Surrogate-model predictions

[ML-estimated r²SCAN+rVV10] R-3m Bi2Se3(0001) on Pnma BaCu2Se2(100): work of separation = 0.54 J/m²